Estimates for ideal, clean interfaces

Calculations on hexagonal Re(10-10) on a trigonal BeF2(10-11) substrate with estimated r2SCAN+rVV10 (remark: this method failed a lab check: work of separation) yield an ideal work of separation of 0.7 J/m^2.

Calculations on Pnma YScO3(100) on Fm-3m Li3Sb(110) with estimated r2SCAN+rVV10 yield an ideal work of separation of 1.1 J/m^2.

Calculations on cubic NdCd(100) on a tetragonal Si3Ge(110) [diamond structure (100)] substrate with estimated r2SCAN+rVV10 (remark: this method failed a lab check: work of separation) yield an ideal work of separation of 3.3 J/m^2.

With estimated r2SCAN+rVV10, we obtain for Fm-3m Au(110) on P42/mnm MoO2(001) an ideal work of separation of 1.5 J/m^2.

With estimated r2SCAN+rVV10, we obtain for tetragonal Nb4N5(001) on a tetragonal BaZrN2(001) substrate (remark: this method failed a lab check: work of separation) an ideal work of separation of 1.3 J/m^2.

With estimated r2SCAN+rVV10, we obtain for orthorhombic YScO3(100) on an orthorhombic RuSb2(110) substrate an ideal work of separation of 0.7 J/m^2.

With estimated r2SCAN+rVV10, we obtain for hexagonal Ti3AlC2(0001) on an orthorhombic SiS2(010) substrate (remark: this method failed a lab check: work of separation) an ideal work of separation of 2.8 J/m^2.

Calculations on cubic BeTe(110) on a monoclinic In6S7(100) substrate with estimated r2SCAN+rVV10 yield an ideal work of separation of 0.7 J/m^2.